Compound	Space group	Case	Method	Isotopically pure lattice thermal conductivity [W m⁻¹ K⁻¹]
GaKCs₂P₂	Ibam	at T = 300 K	ML-r2SCAN	1.08
Zr₂KSN₇	P-4	at T = 300 K	ML-r2SCAN	2.08